Estimates, from a fitted model

Columns: ML-estimated enthalpy of formation [eV/atom]; ML-estimated highest optical phonon frequency [cm⁻¹]; ML-estimated indentation hardness [GPa]; ML-estimated Debye temperature Θ_D [kelvins]; ML-estimated thermal conductivity [W/(m K)]
TlYO2, -2.6 473 3.7 275 2.07
Sm2Cr2Sn2O5, -2.3 566 5.6 302 6.4
ZrSnSe4, -1.0 263 1.6 198 2.46
Nd5Fe3Pt4, -0.71 198 4.3 189 5.7
lanthanum monoxide (LaO), -3.1 304 5.0 357 42.8
Fe0.0307Ru0.9923Sb, -0.20 261 5.4 280 6.9
Ga6SiFe4O15, -2.1 878 9 522 3.39
Ca2H3Br3, -1.5 1472 0.9 225 2.38